# Values estimated by a neural network for possibly hypothetical materials (not first-principles results)

Q: What does ML-r2SCAN give for amorphous tantalum-hafnium-germanium (36 at.% Ta, 26 at.% Hf and 38 at.% Ge) (remark: a learned potential made the glass; the modulus is about 15% above a fully relaxed glass's)?
A: The E-modulus is 144 GPa.

Task: estimate the ML-r2SCAN result for O8Os3Pt (P42/mnm, tetragonal).
Answer: average linear thermal expansion coefficient at room temperature 3.4 ×10⁻⁶ K⁻¹

Task: estimate the ML-r2SCAN result for F6O8TiV6 (C2/m, monoclinic).
Answer: formation energy from the elements -2.97 eV atom⁻¹

Q: What does ML-r2SCAN+rVV10 with HSE06 band edges give for C49 ZrSi2(010) on top of orthorhombic Sr3P4(100), coincidence cell 3 (remark: this method failed a lab check)?
A: The Schottky barrier height for electrons is 0.57 eV.

Task: estimate the ML-r2SCAN with HSE06 band edges result for TiAl2 on top of InAs(001) (remark: this method failed a lab check).
Answer: Schottky barrier height for electrons -0.46 eV

Task: estimate the ML-r2SCAN result for a (0001) slab of Ca2Cu6Sr (P6/mmm, hexagonal).
Answer: surface energy γ 0.92 J/m^2

Q: What does ML-r2SCAN give for Ca2Bi2O2Mo3 (C2/m)?
A: The incompressibility is 73 GPa.

Task: estimate the ML-r2SCAN+rVV10 result for Br21Ga3Ho3SbZn3 (Pm, monoclinic) (remark: 4f levels left out).
Answer: estimated E_g 2.62 eV